* YLuO3/Ba0.5Sr0.5Hf0.25Ti0.75O3 heterostructure grown on KTaO3(001): an ML model of a dielectric-dependent hybrid + spin-orbit coupling (remark: this method failed a lab check) VBO (YLuO3 − Ba0.5Sr0.5Hf0.25Ti0.75O3) 0.3 eV
* a-Ga0.6Zr0.4O1.24N0.31 deposited on InSb: ML-r2SCAN with hybrid band edges (remark: a learned potential made the glass; this method failed a lab check) conduction band discontinuity (Ga0.6Zr0.4O1.24N0.31 minus InSb) 2.1 eV
* CeZr6O14 (Pmm2): ML-r2SCAN incompressibility 201 GPa
* a-W-Hf-La-O (cation ratio W:Hf:La = 54:42:4): ML-r2SCAN+rVV10 (remark: a learned potential made the glass) density 6.7 g/cc
* a-Sr22.7Si11.5Ta7O50N8.8: ML-r2SCAN (remark: a learned potential made the glass) E_form -2.9 eV/atom
* nickel hexachlorostannate (11-20) surface (No. 148), from the bulk band edges: ML-r2SCAN+U valence band maximum below the vacuum level 8.3 eV
* palladium platinum sulfide Pd3Pt4S (No. 139), (114) slab: ML-r2SCAN surface formation energy 1.2 J/m2
* crystalline W3Rh on amorphous HfO2 with 4.5 O/nm² between them: ML-r2SCAN (remark: a learned potential made the glass; this method failed a lab check) effective gate work function φm,eff 4.5 eV